Estimates, from a fitted model

In addition, the ML-estimated lattice thermal conductivity of Im-3 Sr0.94Fe4As0.9664Sb11.1136 is 1.9 W/(m K).
As2 Ba1 Rh1 shows an ML-estimated phonon thermal conductivity of around 6.2 W/(m K).
Worth remembering: Ba1 K1 Sb1 has an ML-estimated lattice contribution to the thermal conductivity of 1.44 W/(m K).
We take the ML-estimated lattice part of the thermal conductivity of Al2 Ca1 Sb2 to be 5.8 W/m·K.